Output of a DFT surrogate for materials that may not exist.

1. Si(001) contacted by ScPd, with Ga segregated at the interface: ML-r²SCAN with HSE06 band edges (remark: this method failed a lab check) Schottky barrier height for electrons 0.27 eV
2. zirconium-nickel-nitrogen glass (53 at.% Zr, 16 at.% Ni and 31 at.% N): ML-r2SCAN meta-GGA (remark: a learned potential made the glass) ΔEf -1.08 eV atom⁻¹
3. Bi2Sr2O5 (Pnma, #62), (0 1 0) face: an ML model of the study of adsorption in HSE06 (starting from r²SCAN's structures) energy of oxygen adsorption with the Heyd–Scuseria–Ernzerhof (HSE06) functional 2.87 eV
4. Hf2N2S (Immm), neutral N vacancy, N-rich: ML-r2SCAN meta-GGA formation energy 4.47 eV
5. Zr6Ru7Hg16 (Fm-3m): ML-r2SCAN meta-GGA bulk modulus K 120 GPa
6. Ga2S3 (C2221, #20): ML-r²SCAN+rVV10 bulk modulus K 39.4 GPa
7. monoclinic ZnWO4(010) with a tetragonal WSi2(110) overlayer: ML-r²SCAN+rVV10 with HSE06 band edges (remark: this method failed a lab check) Schottky barrier height for electrons 0.34 eV
8. KBaScWO6 (P4/nmm): ML-HSE06 hybrid DFT predicted E_gap 3.63 eV